Machine-learning estimates, not calculations

compound; theory; remark; result
monoclinic BiScO3(010) on an orthorhombic SrHfO3(001) substrate; ML-predicted r2SCAN+rVV10; -; work of separation per unit area 2.25 J/m2
body-centered cubic Mo(110) on a rhombohedral Cs2O(10-14) substrate; ML-predicted r2SCAN+rVV10; this method failed a lab check: work of separation; work of separation per unit area 0.61 J/m2
interface between CuPd(110) and Pd-terminated delafossite-type PdCoO2(0001); ML-predicted r2SCAN+rVV10; this method has passed no lab check, and failed one on pairs that react; interface separation energy 4.18 J/m2
P63/mcm Sc5Ge3(0001) on Pnma Ni2Ge(100); ML-predicted r2SCAN+rVV10; -; work of separation per unit area 3.23 J/m2
Pa-3 PdAs2(110) on Im-3m Mo(110); ML-predicted r2SCAN+rVV10; -; work of separation per unit area 3.38 J/m2
cubic RhSi(110) on a tetragonal CuInSe2(110) substrate; ML-predicted r2SCAN+rVV10; this method failed a lab check: work of separation; work of separation per unit area 1.19 J/m2
cubic YH2(111) on an orthorhombic PdGe(111) substrate; ML-predicted r2SCAN+rVV10; -; work of separation per unit area 2.04 J/m2
cubic SrS(100) on a half-Heusler YPtSb(100) substrate; ML-predicted r2SCAN+rVV10; -; work of separation per unit area 0.73 J/m2
orthorhombic CuSe2(101) on a cubic NbRuSb(100) substrate; ML-predicted r2SCAN+rVV10; this method failed a lab check: work of separation; work of separation per unit area 2.22 J/m2
orthorhombic YCuS2(100) on a lorándite TlAsS2(001) substrate; ML-predicted r2SCAN+rVV10; -; work of separation per unit area 0.44 J/m2
full-Heusler Co2MnAl(110) on a cubic CdS(110) substrate; ML-predicted r2SCAN+rVV10; this method failed a lab check: work of separation; work of separation per unit area 1.64 J/m2
face-centered cubic Pb(110) on a cubic PbSe(110) substrate; ML-predicted r2SCAN+rVV10; this method failed a lab check: work of separation; work of separation per unit area 0.67 J/m2
tetragonal TaO2(101) on an orthorhombic PtGe(001) substrate; ML-predicted r2SCAN+rVV10; -; work of separation per unit area 1.54 J/m2
Al(111) on ZnF2(100) (rutile structure); ML-predicted r2SCAN+rVV10; this method has passed no lab check, and failed one on pairs that react; interface separation energy 0.95 J/m2
monoclinic Sr2Ru3O10(10-1) on a double perovskite Ca3WO6(001) substrate; ML-predicted r2SCAN+rVV10; this method failed a lab check: work of separation; work of separation per unit area 1.63 J/m2
tetragonal CuGaS2(110) on a rhombohedral InF3(10-14) substrate; ML-predicted r2SCAN+rVV10; -; work of separation per unit area 1.08 J/m2